Estimates for ideal, clean interfaces

- β′-TaRu(101) on tetragonal BAsO<sub>4</sub>(100): ML-r2SCAN+rVV10 (remark: this method failed a lab check: work of separation) ideal work of separation 2.87 J/m2
- tetragonal Ta<sub>3</sub>B<sub>2</sub>(110) on hexagonal ScAl<sub>3</sub>C<sub>3</sub>(0001): ML-r2SCAN+rVV10 (remark: this method failed a lab check: work of separation) ideal work of separation 2.83 J/m2
- Pm-3m TmAu(110) on R-3m RbNdSe2(10-11): ML-r2SCAN+rVV10 (remark: this method failed a lab check: work of separation) ideal work of separation 0.97 J/m2
- Sn(100) in contact with Al-terminated 211 MAX-type Ta<sub>2</sub>AlC(0001): ML-r2SCAN+rVV10 (remark: this method has passed no lab check, and failed one on pairs that react) ideal work of separation 1.82 J/m2
- cubic V<sub>3</sub>Ge(100) on cubic Ir(111): ML-r2SCAN+rVV10 ideal work of separation 5.34 J/m2
- tetragonal TaMoN(001) on tetragonal Rb<sub>2</sub>HgO<sub>2</sub>(001): ML-r2SCAN+rVV10 (remark: this method failed a lab check: work of separation) ideal work of separation 0.34 J/m2
- α-V<sub>3</sub>S(100) on fcc Pb(110): ML-r2SCAN+rVV10 ideal work of separation 1.89 J/m2
- Fm-3m Ir2P(100) on P42/mnm MoO2(100): ML-r2SCAN+rVV10 ideal work of separation 2.16 J/m2
- Pnma TiSi(110) on R-3 BaSnF6(01-12): ML-r2SCAN+rVV10 (remark: this method failed a lab check: work of separation) ideal work of separation 0.94 J/m2
- tetragonal Ni<sub>3</sub>P(100) on orthorhombic ZrSi(010): ML-r2SCAN+rVV10 ideal work of separation 3.27 J/m2
- tetragonal FePt(101) on CdSb-type ZnAs(010): ML-r2SCAN+rVV10 (remark: this method failed a lab check: work of separation) ideal work of separation 1.93 J/m2
- hexagonal ZnO(0001)B on orthorhombic InGaN<sub>2</sub>(010) [wurtzite (10-10)]: ML-r2SCAN+rVV10 ideal work of separation 2.4 J/m2